Estimates, from a fitted model

In Zr$_{0.1}$Sc$_{0.9}$GeAu the ML-estimated volume per atom is 18.73 Å³ at room temperature. In Ca9Dy2C4Cl8 the ML-estimated volume per atom is 22.8 Å³ at room temperature. In Ga$_{1.97}$Fe$_{0.03}$CuSe$_{4}$ the ML-estimated volume per atom is 23.2 Å³ at room temperature. In Rb$_{3}$Sr$_{2}$Sb$_{2}$Te$_{2}$ the ML-estimated volume per atom is 40.7 Å³ at room temperature.